| Compound | Method | Interfacial energy σ [J m-2] |
|---|---|---|
| TiRu/InGaP2 (001) stack | ML-r²SCAN | 0.63 |
| TiFe2Ga/α-Ga2O3 (11-20) stack | ML-r²SCAN | -1.30 |
| ZrMo2/AlN (10-10) stack | ML-r²SCAN | 2.07 |
| GdSi/InAlAs2 (001) stack | ML-r²SCAN | -0.36 |
| ZrN/ZnTe (001) stack | ML-r²SCAN | 1.05 |
| Sn on β-Ga2O3(-201) | ML-r²SCAN | 0.88 |
| Ti3Sb/SiGe (100) stack | ML-r²SCAN | 0.15 |
| Ti5Ge3/BeTe (110) stack | ML-r²SCAN | 0.87 |
| Fe3Si/Si (110) stack, with interfacial H | ML-r²SCAN | 1.99 |
| Mo2C/ZnO (10-10) stack | ML-r²SCAN | 1.68 |
| Nb3Ge/ZnSe (001) stack | ML-r²SCAN | 0.53 |
| Au3Zn/CdTe (001) stack | ML-r²SCAN | 0.54 |
| NbO on Si(111), with segregated P | ML-r²SCAN | -0.59 |
| NbAu2 on CdZnTe2(001) | ML-r²SCAN | 1.04 |
| ZrSi2/CdSe (10-10) stack | ML-r²SCAN | -0.33 |
| Yb/AlGaSb2 (001) stack | ML-r²SCAN | -2.09 |